# Approximate values from a learned model for possibly hypothetical materials (not calculations)

RaMnF4 (space group I4/mcm) was studied in ML-r2SCAN+U, where its effective hole mass along the crystallographic c axis equals 11.9 m₀.

UTaPb4Cl8F8 (space group I4/mmm, tetragonal) was studied in ML-r2SCAN+U, where its effective hole mass along the crystallographic c axis equals 24.4 m₀.